Machine-learning estimates, not calculations

ML-predicted r2SCAN+rVV10 predicts that the cubic NdB6 (111)/cubic PrB6 (111) interface has a work of separation per unit area of 2.88 J m⁻². ML-predicted r2SCAN+rVV10 predicts that the monoclinic TiS3 (10-1)/rhombohedral Ga2O3 (01-12) interface has a work of separation per unit area of 0.55 J m⁻². ML-predicted r2SCAN+rVV10 gives B-terminated AlB2 (0001) with a Ni (111) overlayer (remark: this method has passed no lab check, and failed one on pairs that react) an interface separation energy of 4.28 J m⁻². ML-predicted r2SCAN+rVV10 gives the rhombohedral Fe2O3 (0001)/cubic SrO (100) interface a work of separation per unit area of 1.69 J m⁻². ML-predicted r2SCAN+rVV10 gives the tetragonal Ta3B2 (100)/cubic Mo3Ga (110) interface a work of separation per unit area of 5.36 J m⁻². ML-predicted r2SCAN+rVV10 predicts that the tetragonal Ti5Si4 (001)/rhombohedral AgScO2 (01-12) interface (remark: this method failed a lab check: work of separation) has a work of separation per unit area of 2.33 J m⁻². ML-predicted r2SCAN+rVV10 predicts that the body-centered cubic Ta (110)/cubic Cu3NbSe4 (110) interface (remark: this method failed a lab check: work of separation) has a work of separation per unit area of 1.92 J m⁻². ML-predicted r2SCAN+rVV10 predicts that the hexagonal AuSn (10-10)/cubic BaS (100) interface (remark: this method failed a lab check: work of separation) has a work of separation per unit area of 0.69 J m⁻². ML-predicted r2SCAN+rVV10 gives P-6m2 WC(10-10) on P4/nmm PrOCl(001) (remark: this method failed a lab check: work of separation) a work of separation per unit area of 0.42 J m⁻². ML-predicted r2SCAN+rVV10 gives the tetragonal FePt (101)/hexagonal MoN (10-10) interface a work of separation per unit area of 2.9 J m⁻². ML-predicted r2SCAN+rVV10 predicts that the hexagonal Zr (10-11)/cubic ZrRh3 (110) interface has a work of separation per unit area of 5.33 J m⁻². ML-predicted r2SCAN+rVV10 gives P63/mmc Ti2AlC(0001) on F-43m BP(111)B (remark: this method failed a lab check: work of separation) a work of separation per unit area of 4.11 J m⁻². ML-predicted r2SCAN+rVV10 predicts that the FeB-type ZrGe (001)/t-HfO2 (100) interface (remark: this method failed a lab check: work of separation) has a work of separation per unit area of 1.56 J m⁻². ML-predicted r2SCAN+rVV10 predicts that P-6m2 ZrTe(10-11) on P63/mmc Ta2AlC(0001) has a work of separation per unit area of 3.47 J m⁻². ML-predicted r2SCAN+rVV10 gives the tetragonal AlInAs2 (100) [zincblende (110)]/cubic InAs (110) interface a work of separation per unit area of 1.59 J m⁻². ML-predicted r2SCAN+rVV10 gives W-terminated WC (0001) with a NiAl (110) overlayer (remark: this method has passed no lab check, and failed one on pairs that react) an interface separation energy of 4.41 J m⁻². ML-predicted r2SCAN+rVV10 predicts that the face-centered cubic Al (100)/hexagonal LiPd (10-11) interface has a work of separation per unit area of 2.79 J m⁻². ML-predicted r2SCAN+rVV10 gives the A15 Nb3Au (100)/monoclinic TiS3 (001) interface (remark: this method failed a lab check: work of separation) a work of separation per unit area of 2.55 J m⁻². ML-predicted r2SCAN+rVV10 gives MoSi2 (101) with a Ni (001) overlayer (remark: this method has passed no lab check, and failed one on pairs that react) an interface separation energy of 4.39 J m⁻². ML-predicted r2SCAN+rVV10 gives the cubic Laves phase NdMg2 (110)/monoclinic CoGe (100) interface a work of separation per unit area of 2.91 J m⁻². ML-predicted r2SCAN+rVV10 gives R-3c LaCuO3(10-14) on I4/mmm Hf3Te2(001) a work of separation per unit area of 1.37 J m⁻². ML-predicted r2SCAN+rVV10 predicts that the L12 ThRh3 (111)/cubic ScAl3 (111) interface has a work of separation per unit area of 4.01 J m⁻². ML-predicted r2SCAN+rVV10 gives the orthorhombic As2SO6 (001)/wurtzite-derived Mg2PN3 (100) interface a work of separation per unit area of 0.65 J m⁻². ML-predicted r2SCAN+rVV10 gives P4/mmm FePt(101) on P6222 TaGe2(10-11) a work of separation per unit area of 3.22 J m⁻². ML-predicted r2SCAN+rVV10 predicts that the orthorhombic perovskite SrNbO3 (010)/hexagonal Tb (10-10) interface has a work of separation per unit area of 2.85 J m⁻². ML-predicted r2SCAN+rVV10 predicts that the β-Li3Sb (111)/hexagonal AlN (10-10) interface has a work of separation per unit area of 1.27 J m⁻². ML-predicted r2SCAN+rVV10 gives C2/m Sr2Ru3O10(100) on I41md TaP(001) a work of separation per unit area of 4.02 J m⁻². ML-predicted r2SCAN+rVV10 gives the hexagonal MgB2 (10-10)/cubic Mo3Si (111) interface a work of separation per unit area of 6.01 J m⁻². ML-predicted r2SCAN+rVV10 gives C2/c Ta2O5(110) on Fm-3m LuN(100) a work of separation per unit area of 1.37 J m⁻². ML-predicted r2SCAN+rVV10 predicts that the TiO2 (112) [I41/amd]/orthorhombic K2Se3 (010) interface has a work of separation per unit area of 0.51 J m⁻². ML-predicted r2SCAN+rVV10 gives the Chevrel-phase Mo3Te4 (01-12)/cubic YZn (100) interface a work of separation per unit area of 1.85 J m⁻². ML-predicted r2SCAN+rVV10 gives the B2 NdHg (110)/hexagonal BaAg5 (11-21) interface a work of separation per unit area of 1.62 J m⁻².